A fitted model's guesses for real and hypothetical materials (not calculations):

| crystal | space group | theory | result |
|---|---|---|---|
| LiMgZnBeScSe5 | P1 | ML-r2SCAN | hydrostatic pressure coefficient of the energy gap -26 meV/GPa |
| SrZrTl2Sn4Se9 | P4/nmm | ML-r²SCAN+rVV10 | optical reflectivity R at 633 nm 43 % |
| Sr2La2O5 (strontium lanthanum oxide) | C2/c | ML-r²SCAN shifted to the HSE06 gap | refractive index at 589 nm for light polarized along c 2.0 |
| RuNiTe2 (ruthenium nickel telluride) | R-3m | ML-r2SCAN | volume-specific absorption cross-section σ_abs/V of a small sphere in H₂O (700–1350 nm) 5.1 μm²/μm³ |